All results below come from a machine-learned surrogate that estimates what the named method would give; none is a calculation or measurement. Some random noise has been added.

[estimated HSE06] The association energy (energy released on pairing, with all species neutral) for the Pt_i defect as a nearest neighbour of the Co-on-Si substitution in ZrSiO4 is about 5.4 eV.
In the case of a single Fe interstitial in the interfacial region of PtGa2/SiGe(110) (remark: an idealized interface), the energy of segregation (dopant at the optimal interface site minus dopant in the semiconductor) from estimated r2SCAN is about -2.0 eV.
Applied to the Ba(110)/TiC(110) (rock salt structure) stack with a sheet density of 9.5e14 C atoms per cm² between the layers (remark: not checked against measurements), estimated r2SCAN gives the work of separation (relaxed, with the impurity staying on whichever surface gives the lower energy) as 1.37 J/m².
In the estimated HSE06 description of an extra Sc atom between lattice sites in the first coordination shell of H on the P sublattice in zinc-blende GaP, the complex binding energy (sum of the two neutral formation energies minus that of the neutral pair) is about 2.43 eV.
The interstitial trapping energy obtained with estimated HSE06 for a monovacancy with two Se substituted in its first shell in Si after capturing Ni at an interstitial site (remark: all defects neutral) is 2.1 eV.
We report the estimated HSE06 defect-pair binding energy (all species neutral, positive for attraction) for the nearest-neighbour pair of Si on a host lattice site and Li at an interstitial site in Ge (Fd-3m) as about 0.1 eV.
The pair dissociation energy (energy needed to split the neutral pair into isolated neutral defects) for W at a site normally held by Cu paired with Ni at an interstitial site at nearest-neighbour distance in Cu2O, according to estimated HSE06, is 1.6 eV.
For the defect-pair binding energy (all species neutral, positive for attraction) for N occupying one Si site as a nearest neighbour of Pt occupying one Ge site in SiGe (F-43m), the estimated HSE06 value is about 1.61 eV.
Note that the estimated r2SCAN+rVV10 work of separation (relaxed, with the impurity staying on whichever surface gives the lower energy) for the Mo(110)/Mo-ended cubic perovskite-type SrMoO3(001) boundary decorated with 6.4 Cl atoms per square nanometre (remark: this method has passed no lab check, and failed one on pairs that react) is 0.66 J/m².
Note that the estimated HSE06 defect-defect binding energy for the first-neighbour pair formed by Al at a site normally held by Ge and a single B atom replacing Ge in SiGe, ordered as zinc blende (the real alloy is random) (remark: all defects neutral) is about 0.0 eV.
